# A fitted model's guesses (not first-principles results)

At the ML-r2SCAN+rVV10 level, beryllium (0001) on top of V-terminated aluminium diboride-type vanadium diboride (0001) (remark: this method failed a lab check) shows a work of separation of 4.8 J/m².
According to ML-r²SCAN, a (001)-oriented NbPt3Si surface (I4/mmm) has a surface energy of 1.5 J/m².